hexagonal calcium zinc oxysulfide in P6₃mc, Sb substitutional on S by an ML model of the study of a defect (r²SCAN, against HSE06's band edges, with one trapped carrier's self-interaction removed) (remark: further charges may be stable) -> defect formation enthalpy at mid-gap EF under the growth conditions most favourable to the defect 1.83 eV
trigonal La₂MnIrN₄ in P3m1, neutral N vacancy, in the nitrogen-rich limit by ML-r²SCAN -> formation enthalpy 0.42 eV
bilayer ZrTeS4 by ML-r²SCAN+rVV10 (remark: this method failed a lab check) -> work of separation 0.254 J/m²
bcc Li(100)/rhombohedral Sb₂Te₃(0001) interface by ML-r²SCAN+rVV10 (remark: this method failed a lab check) -> work of separation 1.32 J/m²
monoclinic Cu₂CdSiS₄ in Pc by ML-r²SCAN -> ΔEf -0.64 eV per atom
orthorhombic SrV₄O₁₀ in Pmm2 by ML-r²SCAN+U and HSE06 -> high-frequency relative permittivity 4.13
triclinic Na₅Mn₂GaF₁₂ in P1̄ by ML-r²SCAN+U (remark: without LO-TO splitting) -> top zone-centre optical mode 538 cm⁻¹
CuBe2SnTe4 in Pnma by ML-r²SCAN and r²SCAN+rVV10 -> high-frequency relative permittivity 11.4
monoclinic La₃Lu₇Mg₃₂Ga₁₄ in Pm by ML-r²SCAN -> estimated energy band gap 0.00 eV
titanite-type CaAlSiO₄F, N substitutional on O by ML-HSE06 (remark: further charges may be stable) -> (1+/0) donor level above the valence band 1.49 eV
orthorhombic Mn₄Fe₂Ag₈Pb₆W in Imma by ML-r²SCAN -> estimated energy band gap 0.00 eV
tetragonal cadmium dibromide in P4/n by ML-r²SCAN+rVV10 (remark: without LO-TO splitting) -> top zone-centre optical mode 187 cm⁻¹
Ir(001) on top of LiF(001) by ML-r²SCAN+rVV10 with HSE06 band edges -> Schottky barrier height for electrons 6.67 eV
AlRhO3 in P63/mmc by ML-r²SCAN (remark: without LO-TO splitting) -> top zone-centre optical mode 769 cm⁻¹
monoclinic Zn₂Ge₅As₈ in P2₁/m by ML-HSE06 -> estimated energy band gap 0.54 eV
omega-phase titanium, single manganese impurity atom by ML-r²SCAN -> solution energy relative to the elemental solute 0.16 eV